LaYGaSi in Amm2 / ML-DFT-r2SCAN / plasma frequency: 2.74 eV
CsCl4(111) surface in P2_1/c / ML-r2SCAN+rVV10 / ionization potential: 6.65 eV
ZnMnO3(10-10) surface in P6_3/mmc / ML-DFT-r2SCAN / ionization potential: 6.11 eV
Sb2Te(0001) on top of Mg2Si(111) / ML-r2SCAN+rVV10 with HSE06 band edges (remark: this method failed a lab check) / electron barrier: 0.39 eV